Machine-learning estimates for known or invented materials.

With ML-r²SCAN shifted to the HSE06 gap with spin–orbit coupling, we obtain for RbBiHgBr6 in P312 an onset of direct absorption at 1 per μm of 3.14 eV.
With ML-r²SCAN+U shifted to the HSE06 gap, we obtain for CsNiFeF6 in Imma an onset of direct absorption at 1 per μm of 3.92 eV.
With ML-r²SCAN+rVV10 shifted to the HSE06 gap, we obtain for C14I12Co3N2O12 in P-1 an onset of direct absorption at 1 per μm of 2.89 eV.
Calculations on Ca2Al2ZnCO12 in P-1 with ML-r²SCAN+U shifted to the HSE06 gap yield an onset of direct absorption at 1 per μm of 6.06 eV.
With ML-r²SCAN+U shifted to the HSE06 gap, we obtain for KMnGaF6 in C2/c an onset of direct absorption at 1 per μm of 6.61 eV.
Calculations on SrCaZr2Ge2O10 in P2_1 with ML-r²SCAN shifted to the HSE06 gap yield an onset of direct absorption at 1 per μm of 6.00 eV.
Calculations on N10H12F6O6 in P2_1/c with ML-r²SCAN+rVV10 shifted to the HSE06 gap yield an onset of direct absorption at 1 per μm of 5.26 eV.
With ML-r²SCAN shifted to the HSE06 gap, we obtain for SnTlTaO5 in C2/c an onset of direct absorption at 1 per μm of 3.87 eV.